YRh4Al6 (I-42m, #121) / ML-r2SCAN / plasma energy 3.30 eV
ordered Hf0.75Zr0.25O2 (11-1) surface (P1, #1) / ML-r2SCAN+rVV10 / surface energy 1.73 J/m2
bilayer PaSe3 / ML-r2SCAN+rVV10 (remark: this method failed a lab check) / energy per unit area required to separate the layers 0.341 J/m2
thallous chromate (Tl2CrO4) (C2/m, #12), (132) face / an ML model of the study of adsorption in HSE06 (starting from r2SCAN+rVV10's structures) / HSE06 adsorption energy of O 3.59 eV
CdGe2CaAs4 (I-42m, #121), diffusion of interstitial Cd, ion charge: 2, path: the easiest / ML-r2SCAN+rVV10 on a learned potential's paths / E_m 0.29 eV
Ba0.5Sr0.5Sn0.25Ge0.75O3–PbSnO3 heterointerface on SrSnO3(001) / an ML model of a dielectric-dependent hybrid + spin-orbit coupling (remark: this method failed a lab check) / ΔE_v (Ba0.5Sr0.5Sn0.25Ge0.75O3 relative to PbSnO3) -0.45 eV
LiMg15TiAu2 (P6/mmm), Au and Ti on each other's sites, charge: 0 / ML-r2SCAN / swap energy ΔE_swap for two nearby atoms 0.36 eV
KMo3O6(PO4)2 (P21/m, #11) / ML-r2SCAN+U / elastic shear modulus 26.1 GPa
amorphous zirconium scandium oxynitride (Sc/(Zr+Sc) = 0.24, N/(N+O) = 0.13) / ML-r2SCAN (remark: a learned potential made the glass) / low-frequency dielectric constant 24.9
amorphous Ge56Si44 oxide / ML-r2SCAN (remark: a learned potential made the glass) / low-frequency dielectric constant 4.71
LaNbNi3 (Pnma) / ML-r2SCAN+rVV10 / elastic shear modulus 37.3 GPa
a-ZrO2 with a crystalline Ni3Nb metal gate / ML-r2SCAN (remark: a learned potential made the glass; this method failed a lab check) / Φ_m,eff 4.04 eV